Machine-learning estimates (not first-principles results):

Compound; Symmetry; Method; Result
monoclinic Ca₄Te₃Se; P2/c; ML-r2SCAN+rVV10; electron effective mass 0.39 m_e
Sc(0001)–ML WSe₂ interface; -; ML-r2SCAN+rVV10; unrelaxed work of separation 1.82 J/m²